formula  symmetry  functional  spin polarization of the current [%]
IrRh5  Cmmm  ML-r2SCAN  -9
Tl3Ag2CoF9  P-3m1  ML-r2SCAN  0
Ir1 Mn3  R-3m  ML-r2SCAN  -6
O6 Re1 Y1 Yb2  Fm-3m  ML-r2SCAN  23
Ca2 Ru1 Se9  P4/mmm  ML-r2SCAN  -2
MoPd6Sn  P4/mmm  ML-r2SCAN  16
Al12 C16 Mn2 Tc1 Zr6  Pmmm  ML-r2SCAN  -9
Au3 Ga3 Ir6 Pt1 Y8  Immm  ML-r2SCAN  9
Sc14CoSb2As3Pd4  Cmm2  ML-r2SCAN  7
Al1 C1 Ru2 Y1  Cmcm  ML-r2SCAN  5
Co5 W1  P-62m  ML-r2SCAN  6
Ir1 W7  Im-3m  ML-r2SCAN  -4
Ni1 Ti1 Zn3  P4/nmm  ML-r2SCAN  -3
ordered Zr1.5Ti3.5Ni  R-3m  ML-r2SCAN  2
Co1 Cu1 Fe1 Ir1  F-43m  ML-r2SCAN  58
Ni12 Sn3 V1  P4/mmm  ML-r2SCAN  18
F1 O5 Ru3  P21  ML-r2SCAN+U  4
Ir1 Mn2 Ni2 Pd2 Pt1  P-4m2  ML-r2SCAN  35
Mn1 Ru1 Sb1 Ti1  F-43m  ML-r2SCAN  -18
In1 Mn1  P6/mmm  ML-r2SCAN  32
B2 Mg2 N14 Ru2 Ti3 V8  P4/nmm  ML-r2SCAN  -5
Co9Al4  I4/m  ML-r2SCAN  86
Fe16 Pd1 Pt19 Ta3  Cmmm  ML-r2SCAN  30
Al9 Ni17 Ti4  R-3  ML-r2SCAN  5